According to ML-r²SCAN+rVV10, In2SnAu4S10 (C2) has a bulk over shear modulus of 2.42.
According to ML-r2SCAN, ScBaPdSi3 (Fmmm) has a bulk over shear modulus of 1.61.
At the ML-r2SCAN level, Ta6CrZn2 (P-62m) shows a bulk over shear modulus of 2.43.
According to ML-r2SCAN, Zr6Sn2C (Fm-3m) has a bulk over shear modulus of 3.46.
According to ML-r2SCAN, Ca3LaRu8 (P3m1) has a bulk over shear modulus of 3.64.
At the ML-r2SCAN level, HgPtF6 (P-31c) shows a bulk over shear modulus of 3.44.
According to ML-r2SCAN, Zr6Sc6Zn8GaCu13 (Pm) has a bulk over shear modulus of 2.47.
At the ML-r2SCAN level, Sr3RuSn3 (C2/m) shows a bulk over shear modulus of 1.85.
At the ML-r2SCAN level, LiNbB4 (Immm) shows a bulk over shear modulus of 1.056.
According to ML-r2SCAN, Sr4Ir2Rh3 (C2/m) has a bulk over shear modulus of 2.29.
According to ML-r2SCAN, KRbBeF4 (P21/m) has a bulk over shear modulus of 2.37.
According to ML-r2SCAN, Co3Ag2Al (Pmm2) has a bulk over shear modulus of 2.74.
At the ML-r2SCAN level, Tl2Pt5O6 (P21/c) shows a bulk over shear modulus of 3.62.
According to ML-r2SCAN, UIrGe2 (Immm) has a bulk over shear modulus of 2.15.
According to ML-r2SCAN, ThPtSb (P-62m) has a bulk over shear modulus of 3.32.
According to ML-r2SCAN, CaRh4P3 (P4/mmm) has a bulk over shear modulus of 1.84.
At the ML-r2SCAN level, Zn3WN4 (I-42m) shows a bulk over shear modulus of 2.41.
According to ML-r²SCAN+U+rVV10, WV2O8 (P-1) has a bulk over shear modulus of 1.58.
According to ML-r2SCAN, La5Al7InNiGe5 (Fmmm) has a bulk over shear modulus of 1.65.
At the ML-r2SCAN level, Sr20Ca7CuO44 (C2/c) shows a bulk over shear modulus of 2.04.
At the ML-r2SCAN level, LaCu2GaNb (I4mm) shows a bulk over shear modulus of 3.03.
At the ML-r²SCAN+rVV10 level, BaBi18As (C2/m) shows a bulk over shear modulus of 2.75.
At the ML-r2SCAN level, RhPtZn4Si2 (P-6m2) shows a bulk over shear modulus of 2.52.
According to ML-r²SCAN+U, LiCo2As3O10 (P-1) has a bulk over shear modulus of 2.02.
According to ML-r²SCAN+U, CoSbSnO6 (P42nm) has a bulk over shear modulus of 2.06.
According to ML-r2SCAN, ScZrAl (P4/nmm) has a bulk over shear modulus of 2.10.
At the ML-r2SCAN level, LiYW2O8 (lithium yttrium double tungstate) (R-3) shows a bulk over shear modulus of 2.31.
According to ML-r2SCAN, CaAg4Sn5 (P4/mmm) has a bulk over shear modulus of 4.98.
According to ML-r2SCAN, Au2Ge3Ga (P63/mmc) has a bulk over shear modulus of 4.93.
According to ML-r2SCAN, Ni3Rh4 (P4332) has a bulk over shear modulus of 2.21.
At the ML-r²SCAN+U level, La5MoOs3O16 (P-1) shows a bulk over shear modulus of 2.49.
At the ML-r2SCAN level, Cu2SrMg9 (R-3m) shows a bulk over shear modulus of 1.58.